Neural-network predictions for possibly hypothetical materials (not simulated directly):

- amorphous Hf57Ta36Ge7 oxide: ML-r²SCAN (remark: a learned potential made the glass) static dielectric constant 17.7
- Zn2GaAsN4 (P-1), nickel at the zinc position (Ni_Zn): ML-DD-RSH-CAM (remark: further charges may be stable) transition level above valence band (0/-1) 3.29 eV
- Zn3Cu (R-3m), (10-11) facet: ML-r²SCAN work function 4.37 eV
- Cs2Co2Mo3O12 (P212121), (010) facet, from the bulk band edges: ML-r²SCAN ionization energy 5.44 eV
- Sr15CaIn16O40 (P-1), strontium antisite on the indium site (Sr_In), at the chemical potential limit most favorable to the defect: ML-r²SCAN with HSE06 band edges (remark: further charges may be stable) formation energy with Fermi level in mid gap 1.03 eV
- 2L-Na2Pt(OH)6: ML-r²SCAN+rVV10 (remark: this method failed a lab check) work of separation 0.620 J/m²
- Pt3Sn (111) coating on Na2O (111): ML-r²SCAN+rVV10 with HSE06 band edges electron barrier 2.28 eV
- ScNiZn2 (Cmcm): ML-r²SCAN shear modulus 37.1 GPa
- Ag2Ni3O8 (C2/m): ML-r²SCAN+U plasma frequency 1.33 eV
- PtMg2 (Pnma), (001) facet: ML-r²SCAN surface energy 1.08 J/m2
- amorphous Te-Ba-Hf (20 at.% Ba and 14 at.% Hf, balance Te): ML-r²SCAN+rVV10 (remark: a learned potential made the glass) density 6.04 g/cm³
- amorphous SiO2/HfO2 with a mixed-oxide dipole layer (75% Ce, 25% In): ML-r²SCAN (remark: a learned potential made the glass; this method failed a lab check; the HfO2 is largely crystalline) threshold shift -0.422 V
- ZrSe2 monolayer in contact with PtTe: ML-r²SCAN+rVV10 with HSE06 band edges (remark: this method failed a lab check) electron barrier 0.24 eV
- amorphous Te-Sb-As (19 at.% Sb and 14 at.% As, balance Te): ML-r²SCAN with HSE06's shift (remark: a learned potential made the glass; this method failed a lab check) estimated Tauc gap 0.58 eV
- Cs5ReSnP7 (P42/mcm), phosphorus interstitial (P_i): ML-HSE06 (remark: further charges may be stable) transition level above valence band (0/-1) 0.83 eV
- FeTe2 (iron ditelluride) (Pnnm), nitrogen at the tellurium position (N_Te): ML-r²SCAN with HSE06 band edges (remark: further charges may be stable) transition level above valence band (+1/0) 0.37 eV
- KNa2Bi (Fm-3m): ML-r²SCAN+rVV10 mean electron mass 0.082 m_e
- NiAs2O6 (Pm), P on O's site, in the growth that favours it most: ML-r²SCAN with HSE06 band edges (remark: further charges may be stable) formation energy with Fermi level in mid gap 6.53 eV
- amorphous Ga-As (27 at.% As, balance Ga): an ML model of a learned potential density 4.80 g/cm³
- SrYMg28V2 (Amm2): ML-r²SCAN energy of formation 0.04 eV/atom
- FeS2 (iron(II) disulfide) (Pa-3), temp. 300 K: ML-r²SCAN+rVV10 isotopically pure lattice thermal conductivity 47 W/(m K)
- Sc2CoNiIn4 (Amm2), (011) facet: ML-r²SCAN surface energy 1.16 J/m2
- Zn2Ge2AsP3 (C2), As vacancy: ML-HSE06 (remark: further charges may be stable) transition level above valence band (+1/0) 0.41 eV
- MgCu3 (Pm-3m), (110) facet: ML-RPBE adsorption energy of H by RPBE -0.21 eV